Estimates, from a fitted model

For each compound: ML-estimated total thermal conductivity [W/m·K]; ML-estimated formation enthalpy per atom [eV per atom]
HfCoBi is 9 -0.44
MgNb3V4O12 is 3.8 -2.72
GaSiTe3 is 1.1 -0.30
Ca0.97Mg0.03CO3 is 2.3 -2.52
ZnMgSb is 3.3 -0.29
Al0.75Ga0.25PS4 is 2.5 -0.70
Zn0.07In2.93Ru is 2.9 -0.19
LuRh5 is 35 -0.29
InAuMg2 is 59 -0.38
ZnAs0.3P1.7Pb is 2.7 -0.17
SnTiS3 is 1.2 -1.08
Co2P2Se (space group P4/nmm) is 10 -0.50
HfBaSi2O7 (space group #5) is 2.2 -3.44
Sm2ZrS5 is 1.4 -2.16
HfSbRh is 10 -1.03
ZnTi4Sm4Li6O18 is 1.8 -3.14
Nb2PdO6 is 5.0 -2.35
Zn2Ge is 21 -0.04
Ga2LiNaSe4 (space group #122) is 2.3 -1.03
CeP12Rh4 is 10 -0.75
Cu2Hg3S5 is 1.1 -0.24
ZnGeSb2 is 7.4 -0.08
CoCd4TmSiS9 is 0.9 -0.95
CuTi1.6Fe0.4S4 is 1.3 -1.14